Machine-learning estimates, not calculations

ML-estimated r2SCAN+rVV10 predicts that Pb (110)/SiTe2 (10-10) has a work per unit area to separate the interface into two free surfaces of 0.4 J/m^2.

ML-estimated r2SCAN+rVV10 predicts that P4/mmm CuAu(001) on R-3c Zr3O(0001) has a work per unit area to separate the interface into two free surfaces of 4 J/m^2.

ML-estimated r2SCAN+rVV10 predicts that PdTe (10-10)/ZrSi2 (021) has a work per unit area to separate the interface into two free surfaces of 1.5 J/m^2.

ML-estimated r2SCAN+rVV10 gives Fm-3m Rb2PtCl6(111) on Fm-3m K2Te(111) a work per unit area to separate the interface into two free surfaces of 0.3 J/m^2.

ML-estimated r2SCAN+rVV10 predicts that Co (0001)/orthorhombic perovskite-type CaTiO3 (100) (remark: this method failed a lab check: a work of adhesion's change between two substrates) has a reversible work per unit area to separate the interface into two free surfaces of 1.3 J/m^2.

ML-estimated r2SCAN+rVV10 gives ZrSi (010)/HgI2 (001) (remark: this method failed a lab check: work of separation) a work per unit area to separate the interface into two free surfaces of 0.5 J/m^2.

ML-estimated r2SCAN+rVV10 gives Pm-3m FeRh(111) on P63/mmc Ru(0001) a work per unit area to separate the interface into two free surfaces of 4.2 J/m^2.

ML-estimated r2SCAN+rVV10 predicts that BiI3 (0001)/hexagonal ZnS (0001)A [4H polytype] has a work per unit area to separate the interface into two free surfaces of 0.6 J/m^2.